Zn2Nb2Te5 [Fdd2], neutral Te vacancy, Te-rich by ML-r²SCAN+rVV10 => defect formation energy 2.86 eV